Estimates, from a fitted model

# ML-estimated enthalpy of formation ΔH_f [eV/atom]
NbF2 = -2.57
CdSeO4 = -1.09
PdMgF4 = -2.66
Si2Eu2O7 = -3.37
Si2Ag11 = 0.04
La3Rb7Cs6Te2Br30 = -1.78
InFeF6 = -2.67
PrB1.4675P4.4025 (Pm-3m) = -0.64
CoClS = -0.73
Li4SbS4Br = -1.10
BaN3 = -0.35
Mo0.94Ir0.06Te2 = -0.30
Rb4Ta3ClO12 = -2.46
Cd2.92Al0.08O4 = -1.16
TlBr3 = -0.58
In3PrO6 = -2.38
HfSO5 = -2.51
Rh2CdS4 = -0.61
MnBi2S4 = -0.54
YBaOF3 = -4.18
GaH2 = 0.05
TbLaO3 = -3.81
Nd0.96Sm0.04CoO2.985 (Pnma) = -2.59
CoV7 = -0.11
VO5N = -1.19
SnLu = -0.73
Mg0.81Sn0.19O = -2.69
LiCoBr4 = -1.00
KC3I4 = 0.02
Zr5Au3 = -0.47
Ti3CeGe2 = -0.70
SrZnSn = -0.52